Estimates for ideal, clean interfaces

R-3m TlSbTe2(01-12) on R-3m RbTbSe2(10-14) by ML-predicted r2SCAN+rVV10 → W_sep 0.4 J m⁻²